# Predictions of a model fitted to DFT for materials that may not exist

* UO2(NO3)2·6H2O in Cmc21: ML-r2SCAN electronic permittivity by r2SCAN 2.54
* trigonal Pr₂O₂S(0001) deposited on tetragonal MnF₂(100): ML-r2SCAN+rVV10 with HSE06 band edges (remark: 4f levels left out) valence offset (film less substrate) 0.40 eV
* amorphous silicon strontium yttrium oxide (Si0.75Sr0.17Y0.08O1.79): ML-HSE06 (remark: a learned potential made the glass) estimated gap with tail states 5.60 eV
* non-crystalline Se₂₈S₇₂: ML-r2SCAN+rVV10 (remark: a learned potential made the glass) formation energy 0.08 eV/atom
* C₃H₇NO₂S in C2/m, No. 12, native O interstitial: ML-r2SCAN with HSE06 band edges (remark: further charges may be stable) transition level above valence band (0/-1) 3.10 eV
* ZrO₂ covered by Bi₃Ir: ML-r2SCAN (remark: a learned potential made the glass; this method failed a lab check) effective work function 4.30 eV
* NiAl(110) on top of VSi₂(0001): ML-r2SCAN+rVV10 (remark: this method failed a lab check) work of separation 3.37 J/m²
* AuBi2As in R-3m, (01-18) surface: ML-RPBE adsorption energy of O by RPBE 1.01 eV
* Al in I4/mmm, dilute Mg solute: ML-r2SCAN heat of solution from its element 0.28 eV
* InVO₄ in P2/c, No. 13, In-site Mg: ML-DD-RSH-CAM (remark: further charges may be stable) transition level above valence band (0/-1) 1.23 eV
* In₀.₀₆₂₅Al₀.₉₃₇₅As₀.₄₃₇₅P₀.₅₆₂₅/In₀.₃₇₅Al₀.₅Ga₀.₁₂₅P interface grown on GaAs(110): ML-HSE06 + SOC (remark: this method failed a lab check) electron barrier from the first layer into the second 0.14 eV
* Cs2Te3 in Cmc21, I on Te's site: ML-r2SCAN+rVV10 with HSE06 band edges (remark: further charges may be stable) transition level above valence band (+1/0) 0.67 eV
* Li2LaAgSeS2 in R-3: ML-r2SCAN shear modulus 21.4 GPa
* NiGa2F8 in C2/c, at 300 K: ML-r2SCAN+U+rVV10 isotopically pure lattice thermal conductivity 3.8 W/(m K)
* Pb₂CdO₂Cl₂ in C2/m, No. 12: ML-r2SCAN, averaged at 300 K, over all directions mean hole mass 1.72 mₑ
* Mn in P4₁32, No. 213, palladium dissolved at low concentration: ML-r2SCAN heat of solution from its element -0.67 eV